ML estimates for known or invented materials (not first-principles results):

Task: estimate the ML-DFT (r2SCAN) result for orthorhombic Ca3Mg2Hg6F22 (Pmm2, No. 25).
Answer: maximum longitudinal piezoelectric stress coefficient 0.17 C/m²

Q: What does ML-DFT (r2SCAN) give for orthorhombic Pb2WO6 (Pca21, No. 29)?
A: The maximum longitudinal piezoelectric stress coefficient is 2.41 C/m².

Q: What does ML-DFT (r2SCAN) give for trigonal LaInTeO6 (P312, No. 149)?
A: The maximum longitudinal piezoelectric stress coefficient is 0.29 C/m².

Task: estimate the ML-DFT (r2SCAN) result for tetragonal Zr2FePdSn2 (I-42d, No. 122).
Answer: maximum longitudinal piezoelectric stress coefficient 0.81 C/m²

Q: What does ML-DFT (r2SCAN) give for hexagonal RaLi4Si3GeO11 (P-6c2, No. 188)?
A: The maximum longitudinal piezoelectric stress coefficient is 0.22 C/m².

Q: What does ML-r²SCAN and HSE06 give for SrCuIrO6 (P312)?
A: The maximum longitudinal piezoelectric stress coefficient is 0.19 C/m².

Task: estimate the ML-DFT (r2SCAN) result for cubic LiSc5S8 (F-43m, No. 216).
Answer: maximum longitudinal piezoelectric stress coefficient 0.07 C/m²

Task: estimate the ML-DFT (r2SCAN) result for trigonal Al2CrO6 (P321, No. 150).
Answer: maximum longitudinal piezoelectric stress coefficient 0.53 C/m²

Task: estimate the ML-DFT (r2SCAN) result for cubic AgLa5Se8 (F-43m, No. 216).
Answer: maximum longitudinal piezoelectric stress coefficient 0.09 C/m²

Q: What does ML-DFT (r2SCAN) give for orthorhombic SnP2 (Pna21, No. 33)?
A: The maximum longitudinal piezoelectric stress coefficient is 0.28 C/m².

Task: estimate the ML-DFT (r2SCAN) result for langasite-type Ba3Ga2Ge4O14.
Answer: maximum longitudinal piezoelectric stress coefficient 0.37 C/m²

Q: What does ML-DFT (r2SCAN) give for MgAlPSe (R3m)?
A: The maximum longitudinal piezoelectric stress coefficient is 0.18 C/m².

Q: What does ML-DFT (r2SCAN) give for hexagonal Ba3Ta6Si4O26 (P-62m, No. 189)?
A: The maximum longitudinal piezoelectric stress coefficient is 0.64 C/m².

Q: What does ML-DFT (r2SCAN) give for Sr3Al3PSi2O14 (P321)?
A: The maximum longitudinal piezoelectric stress coefficient is 0.41 C/m².

Q: What does ML-r²SCAN+U and HSE06 give for monoclinic MgMnCr4O8 (Cm, No. 8)?
A: The maximum longitudinal piezoelectric stress coefficient is 0.16 C/m².

Q: What does ML-r²SCAN+rVV10 and r²SCAN give for orthorhombic BiAlSe3 (Cmc21, No. 36)?
A: The maximum longitudinal piezoelectric stress coefficient is 0.45 C/m².

Task: estimate the ML-r²SCAN and HSE06 result for orthorhombic Gd7YO12 (I212121, No. 24).
Answer: maximum longitudinal piezoelectric stress coefficient 0.01 C/m²

Q: What does ML-DFT (r2SCAN) give for rhombohedral Gd4B6O15 (R3, No. 146)?
A: The maximum longitudinal piezoelectric stress coefficient is 0.51 C/m².

Q: What does ML-r²SCAN+rVV10 and r²SCAN give for orthorhombic HgAl4Se7 (Pmn21, No. 31)?
A: The maximum longitudinal piezoelectric stress coefficient is 0.23 C/m².

Q: What does ML-DFT (r2SCAN) give for tetragonal beryllium silicon nitride (BeSiN2) (I-42d, No. 122)?
A: The maximum longitudinal piezoelectric stress coefficient is 0.09 C/m².

Task: estimate the ML-DFT (r2SCAN) result for orthorhombic Ca2GaYO5 (Ima2, No. 46).
Answer: maximum longitudinal piezoelectric stress coefficient 0.71 C/m²

Task: estimate the ML-DFT (r2SCAN) result for trigonal Y3Sc5SeO14 (P321, No. 150).
Answer: maximum longitudinal piezoelectric stress coefficient 0.76 C/m²

Q: What does ML-DFT (r2SCAN) give for CuAlGeS4 (I-4)?
A: The maximum longitudinal piezoelectric stress coefficient is 0.13 C/m².

Task: estimate the ML-DFT (r2SCAN) result for monoclinic BeTeAsP (Cc, No. 9).
Answer: maximum longitudinal piezoelectric stress coefficient 0.27 C/m²

Q: What does ML-r²SCAN+rVV10 and r²SCAN give for hexagonal TiMo3Se8 (P-6m2, No. 187)?
A: The maximum longitudinal piezoelectric stress coefficient is 0.09 C/m².

Task: estimate the ML-r²SCAN+rVV10 and r²SCAN result for hexagonal Ba3Sr3La3As4P4 (P-62m, No. 189).
Answer: maximum longitudinal piezoelectric stress coefficient 0.11 C/m²

Q: What does ML-DFT (r2SCAN) give for tetragonal Zn2SnTe4 (I-4, No. 82)?
A: The maximum longitudinal piezoelectric stress coefficient is 0.10 C/m².

Task: estimate the ML-r²SCAN+rVV10 and r²SCAN result for trigonal BaCd2BiSb (P3m1, No. 156).
Answer: maximum longitudinal piezoelectric stress coefficient 0.08 C/m²

Task: estimate the ML-r²SCAN and HSE06 result for hexagonal Ce3GeCrS7 (P63, No. 173).
Answer: maximum longitudinal piezoelectric stress coefficient 1.09 C/m²

Q: What does ML-DFT (r2SCAN) give for Ba4SbAsO (I-42m)?
A: The maximum longitudinal piezoelectric stress coefficient is 0.32 C/m².

Q: What does ML-r²SCAN+rVV10 and r²SCAN give for hexagonal LiSnN (P63mc, No. 186)?
A: The maximum longitudinal piezoelectric stress coefficient is 0.90 C/m².

Q: What does ML-DFT (r2SCAN) give for cubic Mg4As6ON12 (I-43m, No. 217)?
A: The maximum longitudinal piezoelectric stress coefficient is 0.22 C/m².